Estimates, from a fitted model

Columns: ML-estimated stiffness coefficient C12 [GPa]; ML-estimated formation enthalpy per atom [eV/atom]
Mg0.4Ga0.6: 40.5, -0.15
Cl12 Lu1 Rb3 Sr3: 12.7, -2.6
Mg1 Si2: 52, -0.03
Ca2.98Mg0.02Fe1.96Al0.04Si3O12 (space group Ia-3d): 89, -3.0
Cd1 Pt1: 109, -0.38
RbCl0.99Br0.01: 6.1, -2.3
Mg0.91Mn0.09O2H2: 45.0, -1.8